Rough figures, taken from calculations and perturbed at random.

Evaluating the Schottky barrier Φp for HfRh/6H-SiC (000-1) (remark: this method failed its lab check) with approximate r2SCAN with HSE06 band edges gives about 0.65 eV.
If you need the unrelaxed Wad for crystalline W3ZrN4 on amorphous Al2O3 with 4.5 O/nm² between them (remark: a learned potential made the glass), approximate r2SCAN gives about 3.81 J m⁻².
Property: conduction-band offset (BiOI minus HfNI); system: the 2D heterostructure BiOI/HfNI (remark: unreliable, as it has next to no gap); approximate r2SCAN+rVV10 with HSE06 band edges value: -1.15 eV.
For diffusion of interstitial Be in α-quartz silicon(IV) oxide (charge state +2), approximate HSE06 gives the migration energy barrier along the [0 0 1] direction as about 0.43 eV.
For reference, the approximate r2SCAN segregation energy at the most favorable site for Co with Au in solid solution (550 K) is -1.4 eV.
Within approximate r2SCAN, the upper bound to the energy barrier for 2D migration in the (0 1 0) plane for diffusion of interstitial C in polar orthorhombic hafnium(IV) oxide (charge state +4) comes to 1.53 eV.
As for the complex formed by C incorporated on the O sublattice and S incorporated on the O sublattice in α-quartz silicon(IV) oxide (remark: the host may rearrange around C_O–S_O(+2)), the pair binding energy for C_O[2+] + S_O[0] → (C_O–S_O)[2+] (isolated defects minus complex) with approximate r2SCAN comes out at about 2.1 eV.
The approximate r2SCAN number for the migration energy barrier along the [0 0 1] direction of diffusion of interstitial Li in α-quartz germanium(IV) oxide (charge state +1) is 0.15 eV.
We consider Ga migration by the interstitial mechanism in AlN (P63mc, wurtzite, charge +3), for which the approximate r2SCAN migration barrier ΔEm in all three dimensions (upper limit) is 2.0 eV.
If you need the valence-band offset (SbI₃ minus ZrNCl) for the 2D heterostructure ZrNCl/SbI₃ (remark: this method failed a lab check: barrier for holes), approximate r2SCAN+rVV10 with HSE06 band edges gives about 0.5 eV.
Based on approximate HSE06 with spin–orbit coupling, the valence-band offset (Al₀.₄₃₇₅Ga₀.₅₆₂₅N minus GaN) for the junction between AlₓGa₁₋ₓN (x = 0.4375) and GaN grown on GaN(0001) (remark: this method failed a lab check: barrier for holes) is estimated at about -0.26 eV.
The approximate HSE06 value of the pair binding energy for neutral defects (isolated defects minus complex) for N on Ge's site next to interstitial F in diamond-cubic Ge (Fd-3m) is about 1.8 eV.
Here the interfacial segregation energy relative to bulk GaAs for Be in place of Al or Ga at the interface of Al0.5Ga0.5As on GaAs(001) (1.56×10¹⁴ per cm²) is given by approximate HSE06 as about 0.0 eV.
The value we adopt for the approximate r2SCAN+rVV10 with HSE06 band edges valence-band offset (ZrSe₃ minus ScNiBi) of ZrSe₃ (001) grown on ScNiBi (110) is about -0.60 eV.
Method: approximate HSE06; property: energy of the highest-lying transition state in which the impurity atom moves; structure: diffusion of the S_O-V_O complex in rhombohedral lanthanum aluminium oxide (charge state +2); value: about 0.56 eV.
The approximate HSE06 with spin–orbit coupling result for the valence-band offset (CdS₀.₆₈₇₅Se₀.₃₁₂₅ minus MgS₀.₄₃₇₅Se₀.₅₆₂₅) of the junction between CdS₁₋ₓSeₓ (x = 0.3125) and MgS₁₋ₓSeₓ (x = 0.5625) grown on InP(001) is 0.61 eV.
Within approximate r2SCAN, the lowest calculated energy vs. the NN pair (charge 0, separation 4.8 Å) for F on O's site next to La on Hf's site in HfO2 (Pca21) comes to about 0.20 eV.
